Estimated by a model fitted to DFT

compound & symmetry & case & theory & remark & result \\
\hline
4H-SiC & - & beryllium-on-carbon substitution complexed with an arsenic-on-silicon substitution & ML-predicted HSE06 & - & association energy for Fermi level at the valence band maximum (positive means attraction) 0.79 eV \\
diamond cubic Si & Fd$\bar{3}$m, No. 227 & substitutional palladium complexed with substitutional silver & ML-predicted HSE06 & - & association energy for Ag$_{Si}^{0}$ + Pd$_{Si}^{+}$ → (Ag$_{Si}$–Pd$_{Si}$)$^{+}$ (positive means attraction) 1.55 eV \\
antiferrodistortive SrTiO$_3$ & - & gallium-on-oxygen substitution complexed with a silver-on-titanium substitution & ML-predicted HSE06 & shallow levels aren't counted & (4-/3-) defect level below the bottom of the conduction band 0.6 eV \\
rutile SnO$_2$ & P4$_2$/mnm, No. 136 & missing oxygen atom complexed with an iron-on-tin substitution & ML-predicted HSE06 & shallow levels aren't counted & (2+/3+) defect level below the bottom of the conduction band 2.75 eV \\
monoclinic ZrO$_2$ & P2$_1$/c, No. 14 & gallium-on-zirconium substitution complexed with a boron-on-zirconium substitution & ML-predicted HSE06 & shallow levels aren't counted & (+/2+) defect level above the top of the valence band 0.59 eV \\
zinc-blende GaSb & - & boron–vacancy pair moving on the gallium sublattice, charge state -1 & ML-predicted HSE06 & - & migration barrier 2.16 eV \\
MgO & Fm-3m & F on O's site next to interstitial vanadium (V, which isn't a vacancy) & surrogate HSE06 & shallow levels aren't counted & (2+/3+) defect level above the top of the valence band 3.45 eV \\
alpha-quartz SiO$_2$ & - & hydrogen interstitial complexed with an yttrium-on-silicon substitution & ML-predicted HSE06 & - & association energy for neutral defects (positive means attraction) 5.91 eV \\
C & Fd-3m & B on C's site next to a vacancy of C & ML-predicted HSE06 & - & association energy for Fermi level in the middle of the gap (positive means attraction) 1.92 eV \\
θ-Al$_2$O$_3$ & - & diffusion of interstitial bismuth, charge state +5 & ML-predicted HSE06 & - & migration barrier 2.58 eV \\
monoclinic HfO$_2$ & - & silicon-on-oxygen substitution complexed with a copper-on-hafnium substitution & estimated HSE06 & - & association energy for Cu$_{Hf}^{2-}$ + Si$_{O}^{4+}$ → (Cu$_{Hf}$–Si$_{O}$)$^{2+}$ (positive means attraction) 4.68 eV \\
Ge-I & - & oxygen interstitial complexed with substitutional titanium & ML-HSE06 & - & association energy for Ti$_{Ge}^{0}$ + O$_{i}^{0}$ → (Ti$_{Ge}$–O$_{i}$)$^{0}$ (positive means attraction) 0.57 eV \\